Estimated by a model fitted to DFT

{"formula": "wurtzite gallium nitride", "case": "(V_N–In_Ga) defect complex", "xc": "estimated HSE06", "binding energy (In_Ga^× + V_N^•• ⇌ (In_Ga-V_N)^••, isolated defects minus complex) [eV]": 0.39}
{"formula": "sphalerite zinc telluride", "case": "(Mg_Zn–Ga_Zn) defect complex", "xc": "ML-predicted HSE06", "binding energy (Ga_Zn′ + Mg_Zn^× ⇌ (Ga_Zn-Mg_Zn)′, isolated defects minus complex) [eV]": 0.07}
{"formula": "ceria (CeO2)", "sg": "Fm-3m, No. 225", "case": "(Cr_i–Ni_Ce) defect complex", "xc": "ML-estimated HSE06", "binding energy (Ni_Ce′ + Cr_i^•••• ⇌ (Ni_Ce-Cr_i)^•••, isolated defects minus complex) [eV]": 1.72}
{"formula": "bixbyite In2O3", "sg": "Ia-3", "case": "Si on In's site next to interstitial H", "xc": "ML-predicted HSE06", "binding energy (Fermi level at the host's own trapped hole's level, isolated defects minus complex) [eV]": 0.3}
{"formula": "theta-alumina", "case": "(Be_i–V_Al) defect complex", "xc": "surrogate HSE06", "binding energy (neutral defects, isolated defects minus complex) [eV]": 11.18}
{"formula": "4H-SiC", "sg": "P63mc", "case": "Al on Si's site next to Cl on C's site", "xc": "surrogate HSE06", "binding energy (neutral defects, isolated defects minus complex) [eV]": 3.68}
{"formula": "β-Si3N4", "sg": "P63/m", "case": "Ga on Si's site next to Ti on Si's site", "xc": "estimated HSE06", "binding energy (Ga_Si^× + Ti_Si^× ⇌ (Ga_Si-Ti_Si)^×, isolated defects minus complex) [eV]": 0.04}
{"formula": "α-tin monoxide", "sg": "P4/nmm, No. 129", "case": "(Be_i–Ta_Sn) defect complex", "xc": "ML-predicted HSE06", "binding energy (Fermi energy at the conduction band edge, isolated defects minus complex) [eV]": -0.31}
{"formula": "alpha-quartz germanium dioxide", "sg": "P3121, No. 152", "case": "(Ni_i–Zn_Ge) defect complex", "xc": "ML-HSE06", "binding energy (Zn_Ge′ + Ni_i^• ⇌ (Zn_Ge-Ni_i)^×, isolated defects minus complex) [eV]": 3.55}
{"formula": "zinc-blende indium phosphide", "sg": "F-43m, No. 216", "case": "(C_P–C_In) defect complex", "xc": "ML-HSE06", "binding energy (Fermi energy at mid-gap, isolated defects minus complex) [eV]": 0.75}
{"formula": "c-silicon", "case": "(P_Si–Ag_Si) defect complex", "xc": "ML-HSE06", "binding energy (Ag_Si′ + P_Si^• ⇌ (Ag_Si-P_Si)^×, isolated defects minus complex) [eV]": 1.16}
{"formula": "hexagonal boron nitride", "case": "(I_N–Ga_B) defect complex", "xc": "ML-HSE06", "binding energy (Fermi energy at mid-gap, isolated defects minus complex) [eV]": 1.17}
{"formula": "wurtzite AlN", "sg": "P63mc", "case": "Ga on Al's site next to Se on N's site", "xc": "surrogate HSE06", "binding energy (neutral defects, isolated defects minus complex) [eV]": 0.34}
{"formula": "monoclinic ZrO2", "sg": "P21/c", "case": "Ba on Zr's site next to Fe on Zr's site", "xc": "estimated HSE06", "binding energy (Ba_Zr′ + Fe_Zr′ ⇌ (Ba_Zr-Fe_Zr)′′, isolated defects minus complex) [eV]": 0.82}
{"formula": "zinc-blende Si0.5Ge0.5", "case": "complex formed by interstitial manganese and a substitutional vanadium impurity at the silicon site, long-range-ordered alloy", "xc": "ML-HSE06", "binding energy (vanadium_Si^× + Mn_i^• ⇌ (vanadium_Si-Mn_i)^•, isolated defects minus complex) [eV]": 0.93}
{"formula": "IGZO", "sg": "P2/m, No. 10", "case": "(Ge_Ga–Ba_Zn) defect complex, long-range-ordered alloy", "xc": "ML-predicted HSE06", "binding energy (Ba_Zn^• + Ge_Ga^• ⇌ (Ba_Zn-Ge_Ga)^••, isolated defects minus complex) [eV]": -0.14}